{"compound": "CaP2O6 (calcium metaphosphate)", "space_group": "Cc", "system": "substitutional carbon impurity at the oxygen site (C_{O})", "method": "ML-r2SCAN with HSE06 band edges", "remark": "further charges may be stable", "(1-/0) thermodynamic transition level above the valence band edge [eV]": 3.91}
{"compound": "Bi3(TeO6)(BO3)", "space_group": "P6_3", "system": "substitutional nitrogen impurity at the oxygen site (N_{O})", "method": "ML-r2SCAN with HSE06 band edges", "remark": "further charges may be stable", "(1-/0) thermodynamic transition level above the valence band edge [eV]": 1.19}
{"compound": "Ba2ZnGe2O7", "space_group": "P-42_1m", "system": "substitutional nickel impurity at the germanium site (Ni_{Ge})", "method": "ML-hybrid DFT (HSE06)", "remark": "further charges may be stable", "(1-/0) thermodynamic transition level above the valence band edge [eV]": 1.89}
{"compound": "H13C13BrN2O8", "space_group": "P-1", "system": "Ti on C's site", "method": "ML-r2SCAN with HSE06 band edges", "remark": "further charges may be stable", "(1-/0) thermodynamic transition level above the valence band edge [eV]": 2.92}
{"compound": "Ba4CaO5 (barium calcium oxide)", "space_group": "I4/m", "system": "substitutional lithium impurity at the calcium site (Li_{Ca})", "method": "ML-DD-RSH-CAM", "remark": "further charges may be stable", "(1-/0) thermodynamic transition level above the valence band edge [eV]": 1.47}
{"compound": "WSe2", "space_group": "P63/mmc", "system": "Au on Se's site", "method": "ML-hybrid DFT (HSE06)", "remark": "further charges may be stable", "(1-/0) thermodynamic transition level above the valence band edge [eV]": 0.65}
{"compound": "Ca5SeS4", "space_group": "R-3", "system": "S on Ca's site", "method": "ML-r2SCAN with HSE06 band edges", "remark": "further charges may be stable", "(1-/0) thermodynamic transition level above the valence band edge [eV]": 1.88}
{"compound": "Ag2SnGeS4", "space_group": "Pmn21", "system": "Sb on Sn's site", "method": "ML-r2SCAN with HSE06 band edges", "remark": "further charges may be stable", "(1-/0) thermodynamic transition level above the valence band edge [eV]": 1.53}
{"compound": "Y2O3", "space_group": "P-3m1", "system": "N on O's site", "method": "ML-r2SCAN with HSE06 band edges", "remark": "further charges may be stable", "(1-/0) thermodynamic transition level above the valence band edge [eV]": 2.08}
{"compound": "Ba3LiScAl3CdSb7", "space_group": "P-42m", "system": "Sb vacancy", "method": "ML-hybrid DFT (HSE06)", "remark": "further charges may be stable", "(1-/0) thermodynamic transition level above the valence band edge [eV]": 0.80}
{"compound": "LaCeO2Se", "space_group": "P3m1", "system": "cerium-on-lanthanum antisite defect (Ce_{La})", "method": "ML-r2SCAN with HSE06 band edges", "remark": "further charges may be stable", "(1-/0) thermodynamic transition level above the valence band edge [eV]": 1.95}
{"compound": "orthorhombic dicalcium stannide", "system": "hydrogen interstitial (H_{i})", "method": "ML-hybrid DFT (HSE06)", "remark": "further charges may be stable", "(1-/0) thermodynamic transition level above the valence band edge [eV]": 0.04}
{"compound": "MgBe2N2", "space_group": "P-4m2", "system": "interstitial N", "method": "ML-r2SCAN with HSE06 band edges", "remark": "further charges may be stable", "(1-/0) thermodynamic transition level above the valence band edge [eV]": 2.05}
{"compound": "CaThSi2O7", "space_group": "C2", "system": "missing silicon atom (v_{Si})", "method": "ML-r2SCAN with HSE06 band edges", "remark": "further charges may be stable", "(1-/0) thermodynamic transition level above the valence band edge [eV]": 2.52}
{"compound": "InGaTeSe", "space_group": "P6_3mc", "system": "missing gallium atom (v_{Ga})", "method": "ML-r2SCAN with HSE06 band edges", "remark": "further charges may be stable", "(1-/0) thermodynamic transition level above the valence band edge [eV]": 0.05}
{"compound": "Rb2ScBO4", "space_group": "I-4", "system": "oxygen-on-scandium antisite defect (O_{Sc})", "method": "ML-r2SCAN with HSE06 band edges", "remark": "further charges may be stable", "(1-/0) thermodynamic transition level above the valence band edge [eV]": 2.31}
{"compound": "Br2SbAs", "space_group": "I-42d", "system": "Sb on Br's site", "method": "ML-r2SCAN+rVV10 with HSE06 band edges", "remark": "further charges may be stable", "(1-/0) thermodynamic transition level above the valence band edge [eV]": 1.14}
{"compound": "SrZnS2", "space_group": "Pmn21", "system": "F on S's site", "method": "ML-DD-RSH-CAM", "remark": "further charges may be stable", "(1-/0) thermodynamic transition level above the valence band edge [eV]": 3.24}
{"compound": "Sn2O(CN2)", "space_group": "Pccn", "system": "Mo on Sn's site", "method": "ML-r2SCAN with HSE06 band edges", "remark": "further charges may be stable", "(1-/0) thermodynamic transition level above the valence band edge [eV]": 1.64}
{"compound": "Be3MoN4 (beryllium molybdenum nitride)", "space_group": "P-43m", "system": "missing nitrogen atom (v_{N})", "method": "ML-r2SCAN with HSE06 band edges", "remark": "further charges may be stable", "(1-/0) thermodynamic transition level above the valence band edge [eV]": 3.55}
{"compound": "PtSiSb", "space_group": "Pbca", "system": "substitutional nickel impurity at the antimony site (Ni_{Sb})", "method": "ML-hybrid DFT (HSE06)", "remark": "further charges may be stable", "(1-/0) thermodynamic transition level above the valence band edge [eV]": 0.08}
{"compound": "SrBiVO5 (strontium bismuth vanadium oxide)", "space_group": "P1", "system": "substitutional lithium impurity at the strontium site (Li_{Sr})", "method": "ML-r2SCAN with HSE06 band edges", "remark": "further charges may be stable", "(1-/0) thermodynamic transition level above the valence band edge [eV]": 0.97}
{"compound": "LiAsF6", "space_group": "R-3", "system": "interstitial H", "method": "ML-DD-RSH-CAM", "remark": "further charges may be stable", "(1-/0) thermodynamic transition level above the valence band edge [eV]": 9.34}
{"compound": "HgBeSe2 (mercury beryllium selenide)", "space_group": "I-42d", "system": "substitutional lithium impurity at the mercury site (Li_{Hg})", "method": "ML-r2SCAN+rVV10 with HSE06 band edges", "remark": "further charges may be stable", "(1-/0) thermodynamic transition level above the valence band edge [eV]": 0.05}